Surrogate-model predictions

SiC (F-43m, cubic), Au_i diffusion, 3C, q=-1 / estimated DFT-HSE06 / migration barrier 2.03 eV